Values estimated by a neural network (not simulated directly).

When cubic TiC(100) deposited on α-CdP2(100) is calculated with ML-r2SCAN+rVV10 (remark: this method failed a lab check), the work of separation is 0.92 J m-2. We ran ML-r2SCAN+rVV10 on body-centered tetragonal In(101) deposited on tetragonal SrO2(001) (remark: this method failed a lab check) and found that its work of separation is 1.72 J m-2.